# Output of a DFT surrogate for known or invented materials

[ML-HSE06] Be₃O₅Rb₄ in C2/c, No. 15: electronic contribution to the dielectric constant = 2.57
[an ML model of a dielectric-dependent hybrid+SOC] β-Al₁.₂₅In₀.₂₅Ga₀.₅O₃/β-Al₁.₂₅In₀.₅Ga₀.₂₅O₃ heterostructure (substrate: β-Al₁.₅In₀.₅O₃(010)) (remark: this method failed a lab check): valence-band offset (β-Al₁.₂₅In₀.₂₅Ga₀.₅O₃ minus β-Al₁.₂₅In₀.₅Ga₀.₂₅O₃) = 0.00 eV